Properties predicted by machine learning for real and hypothetical materials

formula	theory	remark	work of separation [J/m²]
Pd(111) on LaPO4(001) (monazite structure)	ML-r²SCAN+rVV10	this method failed a lab check	0.86
ZrO2 (111) (baddeleyite type)/Be (0001) interface	ML-r²SCAN+rVV10	this method failed a lab check	1.08
Co2Si-structured Ni2Si (101)/Sn (100) interface	ML-r²SCAN+rVV10	this method failed a lab check	2.17
fluorite-structured NiSi2 (110)/Mo (110) interface	ML-r²SCAN+rVV10	this method failed a lab check	4.24
Na(110) on TiC(110) (rock salt structure)	ML-r²SCAN+rVV10	this method failed a lab check	1.58
ilmenite-structured ZnTiO3 (0001)/TiAl (101) interface	ML-r²SCAN+rVV10	this method failed a lab check	1.76
matlockite-structured LaOCl (001)/Sb (0001) interface	ML-r²SCAN+rVV10	this method failed a lab check	0.23
W(110) on WSi2(001) (molybdenum disilicide structure)	ML-r²SCAN+rVV10	this method failed a lab check	4.87
wurtzite-structured ZnO (10−10)/Pt (111) interface	ML-r²SCAN+rVV10	this method failed a lab check	1.71
Ga-terminated 211 MAX-structured Ti2GaC (0001)/K (110) interface	ML-r²SCAN+rVV10	this method failed a lab check	1.03
rock salt-structured CaO (001)/Na (110) interface	ML-r²SCAN+rVV10	this method failed a lab check	0.33
In(101) on KBr(110) (rock salt structure)	ML-r²SCAN+rVV10	this method failed a lab check	0.29
anti-rutile-structured Ti2N (110)/Ru (0001) interface	ML-r²SCAN+rVV10	this method failed a lab check	4.14
lithium niobate-structured LiNbO3 (11−20)/Pb (001) interface	ML-r²SCAN+rVV10	this method failed a lab check	0.34
TaN (001) (rock salt type)/Mo (110) interface	ML-r²SCAN+rVV10	this method failed a lab check	3.81
scheelite-structured LiYF4 (112)/Ni (111) interface	ML-r²SCAN+rVV10	this method failed a lab check	0.56
wurtzite-structured AlN (10−10)/Ir (001) interface	ML-r²SCAN+rVV10	this method failed a lab check	3.32
Al(111) on LaScO3(100) (orthorhombic perovskite structure)	ML-r²SCAN+rVV10	this method failed a lab check	1.28
RuAl(110) on TiC(110) (rock salt structure)	ML-r²SCAN+rVV10	this method failed a lab check	4.65
fluorite-structured CaF2 (111)/Ga (010) interface	ML-r²SCAN+rVV10	this method failed a lab check	0.26
Ag(111) on CaTiO3(100) (orthorhombic perovskite structure)	ML-r²SCAN+rVV10	this method failed a lab check	0.71
ζ-Fe2N-structured Mo2C (101)/TiN (001) interface	ML-r²SCAN+rVV10	this method failed a lab check	3.00
anti-anatase-structured Mo2N (100)/Cu (111) interface	ML-r²SCAN+rVV10	this method failed a lab check	3.05
pseudobrookite-structured Ta3N5 (011)/W (110) interface	ML-r²SCAN+rVV10	this method failed a lab check	2.61